Within ML-r2SCAN with hybrid band edges, BYO3 on a Ge substrate (remark: a learned potential made the glass; this method failed a lab check) is found to have a conduction band step from Ge to BYO3 of 3.43 eV. Within ML-r2SCAN with hybrid band edges, amorphous Ti0.6Zn0.4O1.6 on InGaP2 (remark: a learned potential made the glass; this method failed a lab check) is found to have a conduction band step from InGaP2 to Ti0.6Zn0.4O1.6 of 0.98 eV. Within ML-r2SCAN with hybrid band edges, Al0.7Si0.3O1.65 on a 4H-SiC substrate (remark: a learned potential made the glass; this method failed a lab check) is found to have a conduction band step from 4H-SiC to Al0.7Si0.3O1.65 of 1.47 eV. Ti0.6Ga0.4O1.31N0.33 on a GaN substrate was studied in ML-r2SCAN with hybrid band edges (remark: a learned potential made the glass; this method failed a lab check), where its conduction band step from GaN to Ti0.6Ga0.4O1.31N0.33 equals 0.67 eV. CaTiO3 on an InGaAs2 substrate was studied in ML-r2SCAN with hybrid band edges (remark: a learned potential made the glass; this method failed a lab check), where its conduction band step from InGaAs2 to CaTiO3 equals 2.38 eV. Within ML-r2SCAN with hybrid band edges, Lu0.8Sr0.2O1.4 on a GaN substrate (remark: a learned potential made the glass; this method failed a lab check) is found to have a conduction band step from GaN to Lu0.8Sr0.2O1.4 of 1.44 eV. Within ML-r2SCAN with hybrid band edges, amorphous Y0.5Ti0.5O1.5N0.17 on SiGe3 (remark: a learned potential made the glass; this method failed a lab check) is found to have a conduction band step from SiGe3 to Y0.5Ti0.5O1.5N0.17 of 1.35 eV. Sr0.7Hf0.3O1.3 on a GaAs substrate was studied in ML-r2SCAN with hybrid band edges (remark: a learned potential made the glass; this method failed a lab check), where its conduction band step from GaAs to Sr0.7Hf0.3O1.3 equals 1.65 eV. Within ML-r2SCAN with hybrid band edges, P2Si2O9 on a ML WSe2 substrate (remark: a learned potential made the glass; this method failed a lab check) is found to have a conduction band step from WSe2 to P2Si2O9 of 2.03 eV. La0.5Y0.5O1.29N0.14 on a 4H-SiC substrate was studied in ML-r2SCAN with hybrid band edges (remark: a learned potential made the glass; this method failed a lab check), where its conduction band step from 4H-SiC to La0.5Y0.5O1.29N0.14 equals -0.04 eV. Within ML-r2SCAN with hybrid band edges, Ta2Zr2O9 on a GaN substrate (remark: a learned potential made the glass; this method failed a lab check) is found to have a conduction band step from GaN to Ta2Zr2O9 of 1.32 eV. Within ML-r2SCAN with hybrid band edges, BTbO3 on an In2AsP substrate (remark: a learned potential made the glass; this method failed a lab check; 4f levels left out) is found to have a conduction band step from In2AsP to BTbO3 of 3.72 eV. Within ML-r2SCAN with hybrid band edges, amorphous Al0.9Si0.1O1.55 on AlGaAs2 (remark: a learned potential made the glass; this method failed a lab check) is found to have a conduction band step from AlGaAs2 to Al0.9Si0.1O1.55 of 1.53 eV. Within ML-r2SCAN with hybrid band edges, Sc0.7Y0.3O1.5 on a ML WS2 substrate (remark: a learned potential made the glass; this method failed a lab check) is found to have a conduction band step from WS2 to Sc0.7Y0.3O1.5 of 2.78 eV. Y0.6Nb0.4O1.16N0.5 on a ML WS2 substrate was studied in ML-r2SCAN with hybrid band edges (remark: a learned potential made the glass; this method failed a lab check), where its conduction band step from WS2 to Y0.6Nb0.4O1.16N0.5 equals 1.66 eV. Within ML-r2SCAN with hybrid band edges, Si0.9Ga0.1O1.67N0.19 on a GaN substrate (remark: a learned potential made the glass; this method failed a lab check) is found to have a conduction band step from GaN to Si0.9Ga0.1O1.67N0.19 of 3.42 eV. amorphous Er0.6Sc0.4O1.5 on InAs was studied in ML-r2SCAN with hybrid band edges (remark: a learned potential made the glass; this method failed a lab check; 4f levels left out), where its conduction band step from InAs to Er0.6Sc0.4O1.5 equals 3.31 eV. amorphous Si0.8In0.2O1.9 on GaN was studied in ML-r2SCAN with hybrid band edges (remark: a learned potential made the glass; this method failed a lab check), where its conduction band step from GaN to Si0.8In0.2O1.9 equals 1.69 eV. La0.8Y0.2O1.29N0.14 on a 4H-SiC substrate was studied in ML-r2SCAN with hybrid band edges (remark: a learned potential made the glass; this method failed a lab check), where its conduction band step from 4H-SiC to La0.8Y0.2O1.29N0.14 equals -0.05 eV. Within ML-r2SCAN with hybrid band edges, amorphous MgSrO2 on monolayer MoTe2 (remark: a learned potential made the glass; this method failed a lab check) is found to have a conduction band step from MoTe2 to MgSrO2 of 2.78 eV. Si0.8Sm0.2O1.9 on an InGaAs2 substrate was studied in ML-r2SCAN with hybrid band edges (remark: a learned potential made the glass; this method failed a lab check; 4f levels left out), where its conduction band step from InGaAs2 to Si0.8Sm0.2O1.9 equals 4.14 eV. Sm0.6La0.4O1.5 on a 4H-SiC substrate was studied in ML-r2SCAN with hybrid band edges (remark: a learned potential made the glass; this method failed a lab check; 4f levels left out), where its conduction band step from 4H-SiC to Sm0.6La0.4O1.5 equals -0.19 eV. Within ML-r2SCAN with hybrid band edges, Ga0.8Ti0.2O1.6 on a ML WSe2 substrate (remark: a learned potential made the glass; this method failed a lab check) is found to have a conduction band step from WSe2 to Ga0.8Ti0.2O1.6 of -0.03 eV. Within ML-r2SCAN with hybrid band edges, amorphous B0.9Ba0.1O1.05N0.26 on GaN (remark: a learned potential made the glass; this method failed a lab check) is found to have a conduction band step from GaN to B0.9Ba0.1O1.05N0.26 of 3.74 eV. amorphous Hf0.9Al0.1O1.95 on GaAs was studied in ML-r2SCAN with hybrid band edges (remark: a learned potential made the glass; this method failed a lab check), where its conduction band step from GaAs to Hf0.9Al0.1O1.95 equals 2.13 eV. Within ML-r2SCAN with hybrid band edges, Sc0.8Ho0.2O1.09N0.27 on an InAs substrate (remark: a learned potential made the glass; this method failed a lab check; 4f levels left out) is found to have a conduction band step from InAs to Sc0.8Ho0.2O1.09N0.27 of 2.91 eV. Within ML-r2SCAN with hybrid band edges, amorphous Ta0.7Tb0.3O2.2 on GaN (remark: a learned potential made the glass; this method failed a lab check; 4f levels left out) is found to have a conduction band step from GaN to Ta0.7Tb0.3O2.2 of 1.52 eV. Within ML-r2SCAN with hybrid band edges, Zr0.6Ca0.4O1.6 on a GaN substrate (remark: a learned potential made the glass; this method failed a lab check) is found to have a conduction band step from GaN to Zr0.6Ca0.4O1.6 of 1.67 eV. Within ML-r2SCAN with hybrid band edges, P0.9Sc0.1O2.4 on a Ge substrate (remark: a learned potential made the glass; this method failed a lab check) is found to have a conduction band step from Ge to P0.9Sc0.1O2.4 of 4.75 eV. In0.6Ta0.4O1.9 on a ML MoS2 substrate was studied in ML-r2SCAN with hybrid band edges (remark: a learned potential made the glass; this method failed a lab check), where its conduction band step from MoS2 to In0.6Ta0.4O1.9 equals 0.32 eV. Within ML-r2SCAN with hybrid band edges, amorphous Si0.7Ta0.3O2.15 on InP (remark: a learned potential made the glass; this method failed a lab check) is found to have a conduction band step from InP to Si0.7Ta0.3O2.15 of 2.89 eV. La0.9Mg0.1O1.45 on a GaN substrate was studied in ML-r2SCAN with hybrid band edges (remark: a learned potential made the glass; this method failed a lab check), where its conduction band step from GaN to La0.9Mg0.1O1.45 equals 1.71 eV.